Surrogate-model predictions

α-quartz SiO2, Mg on Si's site next to interstitial Cu by ML-predicted HSE06 (remark: shallow levels aren't counted) -> E_C − ε(+1/0) 5.35 eV
monoclinic HfO2 in P21/c, interstitial Be atom and an interstitial H atom on neighbouring sites by ML-predicted HSE06 (remark: shallow levels aren't counted) -> +1/-1 level below the conduction band minimum 0.81 eV
HfZrO4 in Pc, Cr atom at an interstitial site beside Re substituting for Zr, an ordered alloy by ML-estimated HSE06 (remark: shallow levels aren't counted) -> transition level below conduction band (+3/+2) 2.82 eV
tetragonal SrTiO3 in I4/mcm, W substituting for Sr paired with a missing Ti atom by surrogate HSE06 (remark: shallow levels aren't counted) -> transition level below conduction band (0/-1) 1.3 eV
wurtzite GaN, Ta_Ga substitutional defect and the F_i defect on neighbouring sites by ML-HSE06 (remark: shallow levels aren't counted) -> transition level below conduction band (+1/0) 0.34 eV
3C-SiC, Ge_Si-In_Si complex by ML-estimated HSE06 (remark: shallow levels aren't counted) -> charge transition level (0/-1) below the conduction band minimum 1.9 eV
monoclinic Ga2O3, Sc_Ga-Ni_i complex by estimated HSE06 (remark: shallow levels aren't counted) -> ε(+1/0) measured down from the conduction band edge 0.96 eV
cubic In2O3, Li substitutional on In paired with vanadium in an interstitial position by ML-HSE06 (remark: shallow levels aren't counted) -> (2+/1+) defect level below the bottom of the conduction band 2.12 eV
Si2N2O in Cmc21, gallium in place of one oxygen atom next to selenium in place of one oxygen atom by surrogate HSE06 (remark: shallow levels aren't counted) -> E_C − ε(-2/-3) 0.84 eV
CuAu-I ordered InGaAs2 in P-4m2, Mg on In's site next to a vacancy of Ga, an ordered alloy by ML-predicted HSE06 (remark: shallow levels aren't counted) -> charge transition level (-1/-2) below the conduction band minimum 0.35 eV
alpha-Al2O3, Nb on Al's site next to Sn on Al's site by estimated HSE06 (remark: shallow levels aren't counted) -> charge transition level (+1/0) below the conduction band minimum 2.74 eV
molybdenite (MoS2) in P63/mmc, Cu at a site normally held by Mo next to F at a site normally held by S by ML-estimated HSE06 (remark: shallow levels aren't counted) -> E_C − ε(0/-1) 1.11 eV